ML-r²SCAN gives the (011) surface of ReIrSi (space group Pnma) an E_vac − EF of 4.9 eV.

ML-r2SCAN+rVV10 gives the (011) surface of La₅In₄Se (space group Immm) an E_vac − EF of 3.1 eV.